Output of a DFT surrogate for real and hypothetical materials

Calculations on Re(0001) on top of SrHg(110), fit 2 with ML-r2SCAN+rVV10 (remark: this method failed a lab check) yield a work of separation W_sep of 2.24 J/m².

With ML-r2SCAN+rVV10, we obtain for CaS(100) on top of PbSe(100) (remark: this method failed a lab check) a work of separation W_sep of 0.64 J/m².

With ML-r2SCAN+rVV10, we obtain for Ti5Si3(0001) on top of cubic TaN(100) (remark: this method failed a lab check) a work of separation W_sep of 3.12 J/m².

Calculations on Ir2Si(010) on top of ScS(100) with ML-r2SCAN+rVV10 (remark: this method failed a lab check) yield a work of separation W_sep of 2.60 J/m².

Calculations on NiF2(100) on top of BeMoN2(10-14) (P63/mmc), fit 2 with ML-r2SCAN+rVV10 (remark: this method failed a lab check) yield a work of separation W_sep of 1.73 J/m².

Calculations on InSb(111)A on top of Ti4O5(100) with ML-r2SCAN+rVV10 (remark: this method failed a lab check) yield a work of separation W_sep of 1.51 J/m².

With ML-r2SCAN+rVV10, we obtain for Gd2O3(110) on top of Si2N2O(010) (remark: this method failed a lab check) a work of separation W_sep of 2.64 J/m².

With ML-r2SCAN+rVV10, we obtain for NaCl(100) on top of AlP(110) (remark: this method failed a lab check) a work of separation W_sep of 0.31 J/m².